| compound | space group | functional | estimated band gap [eV] |
|---|---|---|---|
| MgN | P-3m1 | ML-DFT (r2SCAN) | 0.93 |